Estimated by a model fitted to DFT

Compound & Space group & System & Method & Remark & Result \\
\hline
orthorhombic hafnium oxide & #29 & $\mathrm{Li_{Hf}}$-$\mathrm{C_{Hf}}$ & estimated DFT-HSE06 & - & pairing energy (isolated defects minus complex) for neutral defects 1.61 eV \\
germanium & - & vacancy-assisted diffusion of substitutional Fe on Ge sites, q = -1 & ML-estimated DFT-r2SCAN & - & migration barrier 0.85 eV \\
tetragonal SrTiO3 & I4/mcm & Ga on Ti's site next to O on Sr's site & ML-DFT-HSE06 & - & pairing energy (isolated defects minus complex) for ($\mathrm{Ga_{Ti}}$-$\mathrm{O_{Sr}}$)[+] from $\mathrm{Ga_{Ti}}$[−] + $\mathrm{O_{Sr}}$[2+] 0.3 eV \\
wurtzite beryllium oxide & #186 & $\mathrm{Y_{Be}}$-$\mathrm{Y_{Be}}$ & ML-DFT-HSE06 & - & pairing energy (isolated defects minus complex) for Fermi energy at the valence band edge -0.59 eV \\
gallium nitride & - & $\mathrm{Cr_{i}}$-$\mathrm{C_{Ga}}$ & ML-predicted DFT-HSE06 & - & pairing energy (isolated defects minus complex) for ($\mathrm{C_{Ga}}$-$\mathrm{Cr_{i}}$)[+] from $\mathrm{C_{Ga}}$[+] + $\mathrm{Cr_{i}}$[0] 2.25 eV \\
bixbyite yttrium oxide & #206 & interstitial Cl diffusion, q = -1 & ML-DFT-r2SCAN & - & migration barrier 1.54 eV \\
zinc-blende GaAs & F-43m & C on Ga's site next to W on Ga's site & ML-predicted DFT-HSE06 & - & pairing energy (isolated defects minus complex) for ($\mathrm{C_{Ga}}$-$\mathrm{W_{Ga}}$)[2+] from $\mathrm{C_{Ga}}$[+] + $\mathrm{W_{Ga}}$[+] 0.08 eV \\
HfSiO4 & I41/amd & K on Si's site next to Ti on Hf's site & ML-predicted DFT-HSE06 & - & pairing energy (isolated defects minus complex) for ($\mathrm{K_{Si}}$-$\mathrm{Ti_{Hf}}$)[−] from $\mathrm{K_{Si}}$[−] + $\mathrm{Ti_{Hf}}$[0] 1.36 eV \\
3C-silicon carbide & #216 & interstitial Hf diffusion, q = +2 & ML-predicted DFT-r2SCAN & - & migration barrier 1.92 eV \\
alpha-alumina & - & $\mathrm{Ge_{Al}}$-$\mathrm{Fe_{Al}}$ & ML-DFT-HSE06 & shallow levels aren't counted & E(4−/3−) - E$_{VBM}$ 8.03 eV \\
rutile tin dioxide & #136 & interstitial Ge diffusion, q = +4 & estimated DFT-HSE06 & - & migration barrier 0.51 eV \\
ZnO & P63mc & vanadium migration by the interstitial mechanism, wurtzite, charge +4 & estimated DFT-r2SCAN & - & migration barrier 1.45 eV \\
HfZrO4 & Pc & Re on Hf's site next to interstitial Mn, an ordered alloy & ML-DFT-HSE06 & - & pairing energy (isolated defects minus complex) for neutral defects 0.85 eV \\
cuprite (cuprous oxide) & - & $\mathrm{V_{Cu}}$-$\mathrm{Sn_{Cu}}$ & surrogate DFT-HSE06 & - & pairing energy (isolated defects minus complex) for ($\mathrm{Sn_{Cu}}$-$\mathrm{V_{Cu}}$)[0] from $\mathrm{Sn_{Cu}}$[+] + $\mathrm{V_{Cu}}$[−] 0.82 eV \\
rutile germanium dioxide & #136 & vacancy-assisted diffusion of substitutional Fe on Ge sites, q = -3 & ML-predicted DFT-HSE06 & - & migration barrier 2.92 eV \\
hexagonal lanthanum oxide & - & $\mathrm{Hf_{La}}$-$\mathrm{As_{O}}$ & ML-predicted DFT-HSE06 & - & pairing energy (isolated defects minus complex) for ($\mathrm{As_{O}}$-$\mathrm{Hf_{La}}$)[+] from $\mathrm{As_{O}}$[0] + $\mathrm{Hf_{La}}$[+] 0.72 eV \\
sinoite (disilicon dinitride oxide) & - & $\mathrm{Cl_{i}}$-$\mathrm{Be_{Si}}$ & surrogate DFT-HSE06 & shallow levels aren't counted & E(0/+) - E$_{VBM}$ 0.51 eV \\
aluminum nitride & - & $\mathrm{Sn_{Al}}$-$\mathrm{Na_{Al}}$ & ML-DFT-HSE06 & shallow levels aren't counted & acceptor ionization energy (−/0) 1.28 eV \\
β-silicon nitride & - & $\mathrm{Fe_{i}}$-$\mathrm{Hf_{Si}}$ & ML-predicted DFT-HSE06 & shallow levels aren't counted & E$_{CBM}$ - E(+/2+) 5.13 eV \\
α-quartz SiO2 & P3221 & B on Si's site next to interstitial C & surrogate DFT-HSE06 & - & pairing energy (isolated defects minus complex) for ($\mathrm{B_{Si}}$-$\mathrm{C_{i}}$)[+] from $\mathrm{B_{Si}}$[−] + $\mathrm{C_{i}}$[2+] 4.92 eV \\
c-indium oxide & - & $\mathrm{O_{i}}$-$\mathrm{Mg_{In}}$ & ML-predicted DFT-HSE06 & - & pairing energy (isolated defects minus complex) for ($\mathrm{Mg_{In}}$-$\mathrm{O_{i}}$)[2+] from $\mathrm{Mg_{In}}$[0] + $\mathrm{O_{i}}$[2+] 1.16 eV \\
β-gallium oxide & #12 & interstitial B diffusion, q = -1 & ML-estimated DFT-HSE06 & - & migration barrier 1.68 eV \\
silicon & - & $\mathrm{Cl_{i}}$-$\mathrm{Re_{Si}}$ & surrogate DFT-HSE06 & - & pairing energy (isolated defects minus complex) for ($\mathrm{Re_{Si}}$-$\mathrm{Cl_{i}}$)[+] from $\mathrm{Re_{Si}}$[0] + $\mathrm{Cl_{i}}$[+] 1.08 eV \\
fluorite-type calcium fluoride & #225 & interstitial Sc diffusion, q = +3 & ML-estimated DFT-r2SCAN & - & migration barrier 2.14 eV \\